These calculated values have been blurred a little, so none is exact.

The approximate DFT-HSE06 data give the association energy for neutral pair from neutral constituents (energy cost of separating the pair) for Cl on Se's site next to Re on W's site in 2H-WSe2 (P63/mmc) (remark: the donor level of Re_W is probably too deep) as 0.46 eV.
If you need the valence band discontinuity ΔE$_{v}$ (positive if higher in β-AlGaO$_{3}$) for the β-AlGaO$_{3}$–β-Al$_{0.5}$Ga$_{1.5}$O$_{3}$ heterointerface on a (−201) β-AlGaO$_{3}$ substrate (remark: this method failed a lab check: barrier for holes), approximate dielectric-dependent hybrid + SOC gives -0.2 eV.
For the TiGa$_{3}$/In$_{2}$AsP(110) interface (remark: this method failed its lab check), the approximate r2SCAN with HSE06 band edges p-type barrier height is about 0.9 eV.
The approximate DFT-HSE06 number for the E$_{seg}$ (relative to bulk Si$_{0.25}$Ge$_{0.75}$) of Li as an interstitial at the interface of Ge on Si0.25Ge0.75(001) (1.59×10¹⁴ per cm²) (remark: the alloy is an ordered stand-in) is 0.06 eV.
Applied to interstitial H next to interstitial H in alpha-Al2O3 (R-3c) (remark: a lower state of H_i–H_i(+3) may be missing), approximate DFT-HSE06 gives the (+3/+2) defect level below the bottom of the conduction band as about 7.60 eV.
Approximate DFT-r2SCAN puts the upper-bound estimate of the three-dimensional migration energy barrier for B diffusing interstitially in monoclinic HfO$_{2}$ (q = +3) at 3.5 eV.
Turning to MoTeSe on CdPSe3, the approximate r2SCAN+rVV10 with HSE06 band edges conduction band discontinuity ΔE$_{c}$ (positive if higher in MoTeSe) amounts to -0.1 eV.
For reference, the approximate DFT-HSE06 migration barrier in the (0 0 1) plane for F diffusing interstitially in rhombohedral LaAlO$_{3}$ (q = +1) (remark: r2SCAN's barrier changed by +0.34 eV from the smaller supercell to the larger, so it may not be converged in the cell's size; At the highest saddle the closed shell isn't the lowest electronic state) is about 2.64 eV.
In the case of diffusion of the Si$_\text{W}$-V$_\text{W}$ complex in W, the E$_{b}$(sol–vac) (attraction positive) from approximate DFT-r2SCAN is about 0.46 eV.
For the association energy for neutral pair from neutral constituents (energy cost of separating the pair) for the Ti–vacancy complex (Ti$_\text{Hf}$–V$_\text{Si}$) in HfSiO$_{4}$ (I4$_{1}$/amd) (remark: Ti_Hf–v_Si(0) can rearrange into a lower defect; the host may rearrange around Ti_Hf–v_Si(0); Ti_Hf–v_Si can rearrange into a lower defect; v_Si(0) can rearrange into a lower defect; v_Si can rearrange into a lower defect), the approximate DFT-HSE06 value is about 0.0 eV.
If approximate r2SCAN+rVV10 is used for Fe(110)/1L GaTe, the resulting unrelaxed interfacial cleavage energy is 1.27 J m-2.
The predicted valence band discontinuity ΔE$_{v}$ (positive if higher in MoTeSe) for a bilayer with WSi$_{2}$N$_{4}$ on top of MoTeSe (remark: this method failed a lab check: barrier for holes), using approximate r2SCAN+rVV10 with HSE06 band edges, is about 0.35 eV.
This section concerns the O impurity in Ag at T = 850 K, whose segregation energy at the most favorable site in approximate DFT-r2SCAN is -0.8 eV.
Within approximate r2SCAN with HSE06 band edges, the n-type barrier height for the NbRh/AlN(000-1) interface (remark: this method failed its lab check) comes to about 2.0 eV.
For the conduction band discontinuity ΔE$_{c}$ (positive if higher in CH) of a bilayer with CH on top of WS$_{2}$, approximate r2SCAN+rVV10 with HSE06 band edges yields 2.66 eV.
This section concerns the Sb$_{3}$Mo/a-ZrO$_{2}$ interface (remark: a learned potential made the glass), whose work of separation with slabs frozen at the interface geometry in approximate DFT-r2SCAN is about 0.2 J m-2.
